Values estimated by a neural network for possibly hypothetical materials (not first-principles results):

Crystal & Space group & Case & Method & Remark & Result \\
\hline
Na2HfSe3 & C2/m & Na on Se's site, in the growth that favours it most & ML-r2SCAN+rVV10 with HSE06 band edges & further charges may be stable & midgap formation energy 1.04 eV \\
chalcopyrite BeSnP$_2$ & - & vanadium incorporated on the Be sublattice & an ML model of the study of a defect (r2SCAN, against HSE06's band edges) & further charges may be stable & defect formation energy E$_f$ (E$_F$ at midgap, most favorable chemical potentials) 1.43 eV \\
cubic Ag$_3$Sn$_2$Ge$_3$P$_6$ & #217 & Al at an interstitial site ($\mathrm{Al_{i}}$) & an ML model of the study of a defect (r2SCAN, against HSE06's band edges) & further charges may be stable & defect formation energy E$_f$ (E$_F$ at midgap, most favorable chemical potentials) 3.56 eV \\
monoclinic CuHgBe$_2$GaTe$_5$ & #5 & Te-site vacancy (VTe), under the most favorable growth conditions for the defect & ML-r2SCAN+rVV10 with HSE06 band edges & further charges may be stable & midgap formation energy 1.73 eV \\
rhombohedral C$_{12}$H$_9$O$_3$PSe & #161 & H-site vacancy (VH), under the most favorable growth conditions for the defect & ML-r2SCAN with HSE06 band edges & further charges may be stable & midgap formation energy 1.68 eV \\
orthorhombic ZrSiTe$_4$ & #36 & Zr-site vacancy (VZr), under the most favorable growth conditions for the defect & ML-r2SCAN with HSE06 band edges & further charges may be stable & midgap formation energy 1.48 eV \\
MgSn2O5 & Cmcm & F on O's site, in the growth that favours it most & ML-r2SCAN with HSE06 band edges & further charges may be stable & midgap formation energy -0.80 eV \\
cubic ordered Mg$_{0.75}$Hg$_{0.25}$S & #215 & Ti incorporated on the Hg sublattice (TiHg) & an ML model of the study of a defect (r2SCAN, against HSE06's band edges, with one trapped carrier's self-interaction removed) & further charges may be stable & defect formation energy E$_f$ (E$_F$ at midgap, most favorable chemical potentials) 0.92 eV \\
Zn2Si2As3P & C2 & Cr on As's site, in the growth that favours it most & ML-r2SCAN with HSE06 band edges & further charges may be stable & midgap formation energy 1.79 eV \\
monoclinic Ti$_2$O$_3$F$_2$ & #15 & F antisite on the Ti site (FTi), under the most favorable growth conditions for the defect & ML-r2SCAN with HSE06 band edges & further charges may be stable & midgap formation energy 4.57 eV \\
La2Si2O7 & C2/m & P on Si's site, in the growth that favours it most & ML-r2SCAN with HSE06 band edges & further charges may be stable & midgap formation energy -0.03 eV \\
monoclinic CuPt$_2$S$_4$ & #10 & Br incorporated on the S sublattice (BrS), under the most favorable growth conditions for the defect & ML-r2SCAN with HSE06 band edges & further charges may be stable & midgap formation energy 1.19 eV \\
orthorhombic RbCl·H$_2$O & #25 & H self-interstitial ($\mathrm{H_{i}}$), under the most favorable growth conditions for the defect & ML-r2SCAN with HSE06 band edges & further charges may be stable & midgap formation energy 1.31 eV \\
Co3InSnS2 & R-3m & Co vacancy, in the growth that favours it most & ML-r2SCAN with HSE06 band edges & further charges may be stable & midgap formation energy 1.14 eV \\
Ag2HfI2Cl4 & P2/c & S on Cl's site & an ML model of the study of a defect (r2SCAN+rVV10, against HSE06's band edges) & further charges may be stable & defect formation energy E$_f$ (E$_F$ at midgap, most favorable chemical potentials) 0.40 eV \\
monoclinic Cu$_2$ZnSiTe$_3$S & #8 & In incorporated on the Si sublattice (InSi) & an ML model of the study of a defect (r2SCAN, against HSE06's band edges) & further charges may be stable & defect formation energy E$_f$ (E$_F$ at midgap, most favorable chemical potentials) 0.15 eV \\
trigonal zinc monosulfide (ZnS) & #154 & S antisite on the Zn site (SZn), under the most favorable growth conditions for the defect & ML-r2SCAN+rVV10 with HSE06 band edges & further charges may be stable & midgap formation energy 2.04 eV \\
BeZnSi2As4 & I-4 & La on Zn's site & an ML model of the study of a defect (r2SCAN, against HSE06's band edges) & further charges may be stable & defect formation energy E$_f$ (E$_F$ at midgap, most favorable chemical potentials) 3.40 eV \\
hexagonal boron nitride (BN) & #186 & Be incorporated on the B sublattice (BeB), under the most favorable growth conditions for the defect & ML-r2SCAN with HSE06 band edges & further charges may be stable & midgap formation energy -0.46 eV \\
trigonal GaCrN$_2$ & #156 & Cr self-interstitial ($\mathrm{Cr_{i}}$), under the most favorable growth conditions for the defect & ML-r2SCAN with HSE06 band edges & further charges may be stable & midgap formation energy 4.33 eV \\
KMgP & P4/nmm & Cr on Mg's site & an ML model of the study of a defect (r2SCAN, against HSE06's band edges, with one trapped carrier's self-interaction removed) & further charges may be stable & defect formation energy E$_f$ (E$_F$ at midgap, most favorable chemical potentials) 0.60 eV \\
rhombohedral Zn$_8$Ga$_{15}$BO$_{32}$ & #166 & N incorporated on the O sublattice (NO), under the most favorable growth conditions for the defect & ML-r2SCAN with HSE06 band edges & further charges may be stable & midgap formation energy 2.57 eV \\
AlPS4 & I-4 & S on Al's site, in the growth that favours it most & ML-r2SCAN with HSE06 band edges & further charges may be stable & midgap formation energy 1.40 eV \\
trigonal Pr$_4$V$_5$CuS$_{12}$ & #156 & S-site vacancy ($\mathrm{v_{S}}$), under the most favorable growth conditions for the defect & ML-r2SCAN+rVV10 with HSE06 band edges & further charges may be stable & midgap formation energy 2.28 eV \\